Compound  Symmetry  Method  Room-temperature resistivity [micro-ohm cm]
Ni5SbPo2  I4/mmm  ML-r2SCAN  31.8
monoclinic Y3As2Se  C2/m, No. 12  ML-r2SCAN  17.7